Estimates for ideal, clean interfaces

NaYS2(10-14) (R-3m) with a K2PtS2(011) (Immm) overlayer by estimated r²SCAN+rVV10 => work of separation 0.39 J/m²
BaSi2O5(100) (Pnma) with a NbSb2(10-1) (C2/m) overlayer by estimated r²SCAN+rVV10 (remark: this method failed a lab check: work of separation) => work of separation 0.29 J/m²
BaTiO3(100) (P4mm) with a KNiF3(100) (Pm-3m) overlayer by estimated r²SCAN+rVV10 => work of separation 2.04 J/m²
Pd(111) on B-ended MgB2(10−14) (aluminium diboride structure) by estimated r²SCAN+rVV10 (remark: this method has passed no lab check, and failed one on pairs that react) => work of separation 3.65 J/m²
Pd4S(100) (P-42_1c) with a MgCu2(111) (Fd-3m) overlayer by estimated r²SCAN+rVV10 => work of separation 3.63 J/m²
Ag(111) on a NbC(110) substrate by estimated r²SCAN+rVV10 (remark: this method has passed no lab check, and failed one on pairs that react) => work of separation 2.62 J/m²
Li2PdO2(001) (Immm) with a SrTiN2(001) (P4/nmm) overlayer by estimated r²SCAN+rVV10 => work of separation 1.42 J/m²
ScSi(010) (Cmcm) with an Al(110) (Fm-3m) overlayer by estimated r²SCAN+rVV10 => work of separation 2.16 J/m²
C(111) (Fd-3m) with a CuBS2(101) (I-42d) overlayer by estimated r²SCAN+rVV10 => work of separation 2.48 J/m²
La(001) on MoO2(−101) (tugarinovite structure) by estimated r²SCAN+rVV10 (remark: this method has passed no lab check, and failed one on pairs that react) => work of separation 2.93 J/m²
CaBr2(110) (Pnnm) with a Nb(110) (Im-3m) overlayer by estimated r²SCAN+rVV10 (remark: this method failed a lab check: work of separation) => work of separation 0.56 J/m²
GeO2(10-11) (P3_121) with a Ba2ZnBi2(010) (Ibam) overlayer by estimated r²SCAN+rVV10 => work of separation 1.32 J/m²